Machine-learning estimates, not calculations

ML-DFT (r2SCAN) predicts that Ag_i migration in rhombohedral aluminum oxide [R-3c] (corundum, net charge 0) has a migration barrier of 1.31 eV.
ML-estimated DFT (r2SCAN) predicts that Pt_i migration in cubic indium(III) phosphide [F-43m] (zinc-blende, net charge 0) has a migration barrier of 0.7 eV.
estimated hybrid DFT (HSE06) predicts that Br migration by the interstitial mechanism in ZrSiO4 [I41/amd] (zircon-type, charge -1) has a migration barrier of 0.15 eV.
estimated hybrid DFT (HSE06) predicts that C migration by the vacancy mechanism in BeO [P63mc] (wurtzite, on O's site, paired with a vacancy of O, charge -2) has a migration barrier of 5.16 eV.